Learned estimates of DFT results for known or invented materials

Within ML-r2SCAN+rVV10, Sc₂In₃ in P4/m, no. 83 is found to have a shear elastic modulus of 42.2 GPa.
Within ML-HSE, LaAl3I12 in P3121 is found to have an estimated band gap of 3.63 eV.
Li3SbO3 in I-43m was studied in ML-r2SCAN+rVV10, where its estimated band gap equals 3.55 eV.
Within ML-r2SCAN+rVV10, a-Si₀.₆₃₈B₀.₃₆₂:H (42 at.% H, density 2.211 g/cm³) (remark: a learned potential made the glass) is found to have a Young's modulus E of 113 GPa.
Within ML-HSE, amorphous lanthanum aluminum silicon oxide (Al/(La+Al+Si) = 0.31, Si/(La+Al+Si) = 0.06) (remark: a learned potential made the glass) is found to have an estimated electronic gap counting tail states of 5.11 eV.
Within an ML model of a dielectric-dependent hybrid + spin-orbit coupling, the Sr₀.₅Pb₀.₅HfO₃/BiYO₃ heterojunction, coherently strained to (001)-oriented PrScO₃ (remark: this method failed a lab check) is found to have a barrier height for electrons going from the first layer to the second layer of -0.27 eV.
Fe₃Bi₂Sb₄Mo₃O₁₈ in C2, no. 5 was studied in ML-r2SCAN+U, where its incompressibility equals 65 GPa.
amorphous silicon strontium titanium oxide (Sr/(Si+Sr+Ti) = 0.28, Ti/(Si+Sr+Ti) = 0.04) was studied in ML-HSE (remark: a learned potential made the glass), where its estimated electronic gap counting tail states equals 4.83 eV.
Y6Al15Ga2Ni4Ir in P4/mmm was studied in ML-r²SCAN, where its plasma frequency ωp equals 3.31 eV.
Rb₂SiP₂ in Ibam, no. 72 was studied in ML-HSE, where its εs equals 9.1.
Within ML-HSE, a Cr_Ga center in Ga₂O₃ in Pbcn, no. 60 (remark: further charges may be stable) is found to have a trap level Et − Ev (+/0) of 1.46 eV.
Within ML-r2SCAN with HSE06 band edges, the ScIr/InAs(110) contact (remark: this method failed a lab check) is found to have an electron injection barrier of -0.59 eV.
a-Ge-Ti (26 at.% Ti, balance Ge) was studied in ML-r2SCAN with HSE06's shift (remark: a learned potential made the glass; this method failed a lab check), where its estimated Tauc optical gap equals 1.61 eV.
amorphous lanthanum zirconium aluminum titanium oxide (Zr/(La+Zr+Al+Ti) = 0.39, Al/(La+Zr+Al+Ti) = 0.16, Ti/(La+Zr+Al+Ti) = 0.04) was studied in ML-r2SCAN+rVV10 (remark: a learned potential made the glass), where its Young's modulus E equals 105 GPa.
Within ML-r2SCAN+rVV10, NaGaCl4 in I-4 is found to have an E_form of -1.65 eV per atom.
a (021)-oriented Lu₁₂Cl₇O₄F surface in C2/c, no. 15 was studied in ML-RPBE, where its oxygen adsorption energy calculated with the RPBE functional equals -2.76 eV.
EuIr4In in F-43m was studied in ML-r²SCAN, where its plasma frequency ωp equals 3.08 eV.
Within ML-r²SCAN, MoNbMn₂ in Fm-3m, no. 225 is found to have a plasma frequency ωp of 5.21 eV.
Within ML-r2SCAN+rVV10, the (10-11) surface of KNi2Se3 in R-3m is found to have an ionisation energy of 4.29 eV.
Within ML-r²SCAN, Gd₃AuO₆ in Cm, no. 8 is found to have an ε∞ of 4.87.
Rb2CdPt2O6 in Imm2 was studied in ML-r²SCAN, where its electron band mass equals 1.90 m0.
La₂Zn₄GaSi₃ in P-4m2, no. 115 was studied in ML-r²SCAN, where its plasma frequency ωp equals 4.08 eV.
a-Se-As-Te-Si (30 at.% As, 21 at.% Te and 13 at.% Si, balance Se) was studied in ML-HSE (remark: a learned potential made the glass), where its estimated bandgap energy with band tails omitted equals 1.99 eV.
Within ML-r²SCAN, CaPd₂Ga₄ in Pnma, no. 62 is found to have an estimated band gap of 0.00 eV.
Within ML-HSE, Ba₄CuN₃ in P-6m2, no. 187 is found to have an estimated band gap of 0.55 eV.
The zirconium–samarium anti-site defect pair in SmZr₂N₃ in P-3m1, no. 164 (charge: 0) was studied in ML-r²SCAN, where its ΔE for site exchange of a nearby atom pair equals 0.01 eV.
Sr₃In₂P₄ in Pnnm, no. 58 was studied in ML-r2SCAN and r2SCAN+rVV10, where its εs equals 15.8.
Within ML-HSE06 + spin-orbit coupling, the Zn₀.₁₈₇₅Mg₀.₈₁₂₅Se₀.₉₃₇₅Te₀.₀₆₂₅/Zn₀.₂₅Cd₀.₁₈₇₅Mg₀.₅₆₂₅S₀.₃₇₅Se₀.₆₂₅ heterojunction, coherently strained to (001)-oriented In₀.₆₂₅Al₀.₃₇₅As (remark: this method failed a lab check) is found to have a barrier height for electrons going from the first layer to the second layer of -0.25 eV.
BiMg24Al15N32 in P1 was studied in ML-GW (G0W0 from r2SCAN), where its estimated band gap equals 2.83 eV.
a crystalline MoTa/a-HfO₂ gate stack was studied in ML-r²SCAN (remark: a learned potential made the glass; this method failed a lab check), where its Φm,eff equals 3.89 eV.
Within ML-r²SCAN, the Al(Pd) alloy at 550 K is found to have a segregation free energy at grain boundaries (ΔF_seg) of -0.38 eV.
Within ML-r²SCAN, TlCuPaS₃ in Cmcm, no. 63 (remark: without LO-TO splitting) is found to have a top zone-centre optical mode of 317 1/cm.